Estimates, from a fitted model

ML-estimated optical refractive index:
KAsSeO2 is 2.0
CaC8O6H4 is 1.7
Cl1 F1 Na6 O8 Se2 is 1.5
As3 Li1 Mg1 Si1 Zn1 is 3.1
Ga4 O12 Si3 is 1.7
I1 S10 Sb3 Sr3 is 2.5
Al1 K1 Te2 is 2.4
Cs1 I4 In1 O12 Se4 is 2.0
Mn0.98Fe0.01Sn0.97Bi0.028Sc0.012B2O6 is 1.8
Cs2 Mo1 S6 Se1 is 2.3
N15 P6 Pr3 S1 Sr4 is 2.2
Ba1 Cl1 F2 Tl1 is 1.8
Ni2 O6 Se1 Sr1 is 1.9
Ba1 Br2 H6 N2 is 1.7
Au2 Be1 F8 (P21/c, #14) is 1.6
Zr0.85Mo0.15Br3.1 (P63/mcm) is 2.0